# Neural-network predictions for possibly hypothetical materials

[ML-DFT-r2SCAN] monoclinic Ba2CrNpS6 (barium chromium neptunium sulfide) (space group C2/m): predicted band gap Eg = 0.62 eV
[an ML model of a dielectric-dependent hybrid + SOC] junction between PbHfxTi1−xO3 (x = 0.5) and BaxSr1−xHfO3 (x = 0.5) on a (001) Ba0.5Pb0.5ZrO3 substrate (remark: this method failed a lab check): valence-band offset (PbHf0.5Ti0.5O3 minus Ba0.5Sr0.5HfO3) = 1.17 eV
[ML-r²SCAN+rVV10] Si3Te4 (space group C2/m): ΔEf = 0.10 eV/atom
[ML-DFT-r2SCAN] LiGeSeS (space group P21/c), (10-1) surface: E_vac − E_VBM = 5.38 eV
[ML-r²SCAN+rVV10] orthorhombic SrH2(011) on hexagonal BN(0001) (remark: this method failed a lab check): W_sep = 0.32 J m-2
[ML-DFT-r2SCAN] Li2PbTeO6 (space group Pnn2), temperature: 300: Tr(κL)/3 of the isotopically pure material at room temperature (BTE, r2SCAN functional) = 2.31 W m⁻¹ K⁻¹
[an ML model of the study of a defect (r²SCAN, against HSE06's band edges)] monoclinic Be2Si2AsP3 (space group C2), Pd interstitial defect (Pd(i)) (remark: further charges may be stable): defect formation energy at mid-gap under the most favorable growth conditions = 2.31 eV
[ML-r²SCAN with HSE06 band edges] BaSr2AlO4F (space group I4/mcm), P on O's site (remark: further charges may be stable): (0/1−) defect level above the top of the valence band = 3.03 eV